Estimated by a model fitted to DFT

Within ML-estimated r²SCAN+rVV10, hexagonal InGaO3(10-12) with a cubic LaTe(100) overlayer (remark: this method failed a lab check: work of separation) is found to have a work of separation of 2.47 J/m^2.

tetragonal Ba2Nb5O9(001) with a tetragonal Sn(110) overlayer was studied in ML-estimated r²SCAN+rVV10, where its work of separation equals 1.05 J/m^2.

tetragonal Ba2HfS4(001) with a tetragonal BaS3(001) overlayer was studied in ML-estimated r²SCAN+rVV10, where its work of separation equals 0.36 J/m^2.

Within ML-estimated r²SCAN+rVV10, P-3m1 Ag2F(10-10) on Pnma Co2Si(101) is found to have a work of separation of 2.35 J/m^2.

I4/mmm HfH2(112) on P-6m2 MoP(0001) was studied in ML-estimated r²SCAN+rVV10, where its work of separation equals 3.49 J/m^2.

Within ML-estimated r²SCAN+rVV10, orthorhombic AlInN2(100) [wurtzite (11-20)] with a bcc Na(111) overlayer (remark: this method failed a lab check: work of separation) is found to have a work of separation of 1.19 J/m^2.

rhombohedral CuAlO2(11-20) with a hexagonal Hf(0001) overlayer was studied in ML-estimated r²SCAN+rVV10 (remark: this method failed a lab check: work of separation), where its work of separation equals 2.32 J/m^2.

Within ML-estimated r²SCAN+rVV10, P6/mmm AlB2(10-11) on P6/mmm SrAg5(10-10) is found to have a work of separation of 1.68 J/m^2.

Within ML-estimated r²SCAN+rVV10, β-KBiS2(10-14) with a zinc-blende BeTe(110) overlayer is found to have a work of separation of 0.42 J/m^2.

fcc Co(111) with a cubic MgPd(100) overlayer was studied in ML-estimated r²SCAN+rVV10, where its work of separation equals 2.94 J/m^2.

trigonal Pr2O2S(0001) with a β-W(111) overlayer was studied in ML-estimated r²SCAN+rVV10 (remark: this method failed a lab check: work of separation), where its work of separation equals 2.61 J/m^2.

Within ML-estimated r²SCAN+rVV10, Fd-3m PrPt2(111) on P63mc AlN(11-20) (remark: this method failed a lab check: work of separation) is found to have a work of separation of 2.33 J/m^2.

hexagonal MoS2(0001) with a rhombohedral KSmS2(0001) overlayer was studied in ML-estimated r²SCAN+rVV10, where its work of separation equals 0.26 J/m^2.

hexagonal Ta2AlC(0001) with a hexagonal Co(10-10) overlayer was studied in ML-estimated r²SCAN+rVV10, where its work of separation equals 4.99 J/m^2.

Within ML-estimated r²SCAN+rVV10, F-43m AgI(110) on P212121 Ag2GeO3(011) is found to have a work of separation of 0.92 J/m^2.

the Mo(110)/YAlO3(100) interface was studied in ML-estimated r²SCAN+rVV10 (remark: this method failed a lab check: a work of adhesion's change between two substrates), where its work of separation equals 1.86 J/m^2.

Within ML-estimated r²SCAN+rVV10, rhombohedral Y2C(0001) with a hexagonal PtSb(10-10) overlayer is found to have a work of separation of 2.3 J/m^2.

C15 YNi2(100) with an orthorhombic Co2Si(100) overlayer was studied in ML-estimated r²SCAN+rVV10, where its work of separation equals 3.88 J/m^2.

zircon-type NbBO4(110) with a δ-Ni2Si(101) overlayer was studied in ML-estimated r²SCAN+rVV10 (remark: this method failed a lab check: work of separation), where its work of separation equals 1.51 J/m^2.

Within ML-estimated r²SCAN+rVV10, cubic ZnGa2O4(100) with a tetragonal BaCu2O2(001) overlayer is found to have a work of separation of 2.14 J/m^2.

Within ML-estimated r²SCAN+rVV10, cubic YPt3(100) with an orthorhombic Nb2B3(010) overlayer is found to have a work of separation of 4.96 J/m^2.

α-Ga(001) with a bcc Cs(111) overlayer was studied in ML-estimated r²SCAN+rVV10, where its work of separation equals 0.97 J/m^2.

orthorhombic Cu3Sn(021) with a β-Mo2N(101) overlayer was studied in ML-estimated r²SCAN+rVV10, where its work of separation equals 4.05 J/m^2.

cubic ZnSe(110) with a tetragonal CuInS2(110) overlayer was studied in ML-estimated r²SCAN+rVV10, where its work of separation equals 1.16 J/m^2.

bcc Cs(110) with a hexagonal Ti2AlC(0001) overlayer was studied in ML-estimated r²SCAN+rVV10, where its work of separation equals 0.71 J/m^2.

Within ML-estimated r²SCAN+rVV10, Cmcm ZrSi(001) on Fddd Ag2SeO4(001) (remark: this method failed a lab check: work of separation) is found to have a work of separation of 3.65 J/m^2.

AgMg(110) on NbO(110) (niobium monoxide structure) was studied in ML-estimated r²SCAN+rVV10 (remark: this method has passed no lab check, and failed one on pairs that react), where its work of separation equals 2.15 J/m^2.

Within ML-estimated r²SCAN+rVV10, orthorhombic NiGe(001) with a hexagonal Ru(10-10) overlayer is found to have a work of separation of 3.71 J/m^2.

Within ML-estimated r²SCAN+rVV10, Pmmn Cu3Al(100) on P42/nmc HfO2(100) (remark: this method failed a lab check: work of separation) is found to have a work of separation of 1.34 J/m^2.

orthorhombic GaO2H(100) with an orthorhombic YGe3(010) overlayer was studied in ML-estimated r²SCAN+rVV10 (remark: this method failed a lab check: work of separation), where its work of separation equals 1.17 J/m^2.

Within ML-estimated r²SCAN+rVV10, paraelectric BaAl2O4(0001) with a cubic LaB6(111) overlayer (remark: this method failed a lab check: work of separation) is found to have a work of separation of 1.2 J/m^2.

Within ML-estimated r²SCAN+rVV10, trigonal TiTe2(0001) with a monoclinic HfTe3(001) overlayer is found to have a work of separation of 0.29 J/m^2.